Surrogate-model predictions

film of cubic TiN (100) on hexagonal GaS (0001) by ML-r2SCAN+rVV10 (remark: this method failed a lab check: work of separation) -> ideal work of separation (W_sep) 0.7 J/m2